Surrogate-model predictions

P63/mmc MnSb(10-10) on P-4m2 AlInP2(001) [zincblende (100)] | estimated r²SCAN+rVV10 (remark: this method failed a lab check: work of separation) | interface separation energy: 1.1 J/m^2
film of cubic Cr3Si(100) on monoclinic TiO(20-1) | estimated r²SCAN+rVV10 | interface separation energy: 3 J/m^2
Fm-3m Co(111) on Ccce AuSn4(010) | estimated r²SCAN+rVV10 | interface separation energy: 2.6 J/m^2
film of tetragonal La2O2Te(102) on orthorhombic BaH2(100) | estimated r²SCAN+rVV10 | interface separation energy: 0.9 J/m^2